* BaZrO$_3$/Ba$_{0.5}$Sr$_{0.5}$Hf$_{0.75}$Sn$_{0.25}$O$_3$ heterojunction, (001) orientation, at the in-plane lattice constant of PbZrO$_3$: an ML model of a dielectric-dependent hybrid + spin-orbit coupling (remark: this method failed a lab check) conduction band offset of the second layer with respect to the first layer 1.0 eV
* Pt$_2$GeO$_6$ (space group Cmcm): ML-r2SCAN+rVV10 electron effective mass 0.9 m_0
* MnTe (space group P-6m2), (20-21) surface: ML-r2SCAN specific surface energy 0.4 J m⁻²
* CaGaSF$_9$ (space group Cm): ML-r2SCAN+rVV10 electron effective mass 3 m_0
* Er3Si5 on diamond(111): ML-r2SCAN interfacial energy per unit area (γ$_{int}$) 2.7 J m⁻²
* crystalline MoHf/ZrO$_2$, interfacial oxygen 4.5 nm⁻²: ML-r2SCAN (remark: a learned potential made the glass) work of adhesion W$_{ad}$ for rigid separation 3.9 J m⁻²
* Os$_4$Ni$_9$Cu$_3$ (space group Pmm2): ML-PBEsol rigidity modulus 101 GPa
* Nb2Cd6N (space group Fm-3m): ML-r2SCAN rigidity modulus 34 GPa
* Ca4MgIr (space group F-43m), (210) surface: ML-r2SCAN work function 2.9 eV
* Bi$_2$OS$_2$ (space group P4/nmm), Bi-site Co: ML-HSE06 (remark: further charges may be stable) acceptor ionization energy (-1/0) 0.3 eV
* NaYZn$_2$S$_4$ (space group P$\bar{3}$m1): ML-HSE06 high-frequency dielectric constant ε$_∞$ 4.9
* SrBi2Ta2O9 (space group Cmc21), Ni on Bi's site: an ML model of the study of a defect (r2SCAN, against HSE06's band edges) (remark: further charges may be stable) ΔE$_f$ of the defect at midgap under optimal growth conditions for its formation 1.6 eV
* V2C on 6H-SiC(0001): ML-r2SCAN interfacial energy per unit area (γ$_{int}$) 2.7 J m⁻²
* Mo-terminated MoC(0001) with a TiN(001) overlayer: ML-r2SCAN+rVV10 (remark: this method failed a lab check) interfacial work of separation 2.7 J m⁻²
* Ca$_5$ZnO$_6$ (space group C2/m), O-site S, under the most favorable growth conditions for the defect: ML-r2SCAN with HSE06 band edges (remark: further charges may be stable) defect formation energy at mid-gap 2.1 eV
* HfSO (space group P63mc): ML-r2SCAN+rVV10 enthalpy of formation -2.7 eV/atom
* tetragonal LaCuOSe(102) on top of c-BN(110): ML-r2SCAN+rVV10 (remark: this method failed a lab check) interfacial work of separation 0.9 J m⁻²
* VNbCrRh$_9$ (space group R3m): ML-r2SCAN enthalpy of formation -0.4 eV/atom
* Sr4BaS5 (space group I4), (100) surface, from the bulk band edges: ML-HSE06 valence band maximum below the vacuum level 5.2 eV
* Pr$_{12}$MgNi$_6$ (space group Im$\bar{3}$): ML-r2SCAN enthalpy of formation -0.2 eV/atom
* R-3m Y2C(10-14) on Fm-3m Au(111), fit 2: ML-r2SCAN+rVV10 (remark: this method failed a lab check) interfacial work of separation 2.8 J m⁻²
* Cd$_3$Ba/SiO$_2$: ML-r2SCAN (remark: a learned potential made the glass) work of adhesion W$_{ad}$ for rigid separation 1.4 J m⁻²
* 1L-HfSe$_2$ on a Hf(0001) electrode: ML-r2SCAN+rVV10 with HSE06 band edges (remark: this method failed a lab check) barrier height Φ$_{Bn}$ 0.2 eV
* Mg$_3$NiGa$_3$ (space group C2/m): ML-r2SCAN rigidity modulus 31 GPa
* Zn0.125Cd0.875S0.875Te0.125/Zn0.3125Mg0.6875Se on GaSb(110): ML-HSE06 + spin-orbit coupling (remark: this method failed a lab check) valence band offset of the first layer with respect to the second layer 0.4 eV
* Fe$_6$Pd (11$\bar{1}$) surface (space group C2/m): ML-r2SCAN+rVV10 work function 4.1 eV
* Sc$_4$CuIn (space group Cm): ML-r2SCAN unscreened plasma frequency 1.9 eV
* Sr3ZrO5 (space group C2/m): ML-HSE06 predicted band-gap energy 4.9 eV
* AlSiAs$_3$ (space group Pnma), silicon–arsenic anti-site defect pair, charge: 0: ML-r2SCAN E$_f$ (close antisite pair) 1.3 eV
* cubic Rb$_2$Te(110)/trigonal SrSb$_2$O$_6$(11$\bar{2}$0) interface: ML-r2SCAN+rVV10 with HSE06 band edges valence band offset of the film with respect to the substrate 2.7 eV
* ordered Ba$_{0.75}$Ca$_{0.25}$O (space group Pm$\bar{3}$m): ML-r2SCANh high-frequency dielectric constant ε$_∞$ 3.7
* PtInSe$_4$ (space group Cm): ML-r2SCAN+rVV10 compression modulus 42 GPa